Estimated by a model fitted to DFT

formula  case  functional  result
α-Al2O3  zirconium–phosphorus defect pair (ZrAl–PO)  ML-predicted HSE  complex binding energy (P_O^- + Zr_Al^+ -> (P_O–Zr_Al)^0, positive if bound) 1.09 eV
monoclinic HfO2  niobium–sodium defect pair (NbHf–NaHf)  surrogate HSE  complex binding energy (Na_Hf^3- + Nb_Hf^0 -> (Na_Hf–Nb_Hf)^3-, positive if bound) 0.22 eV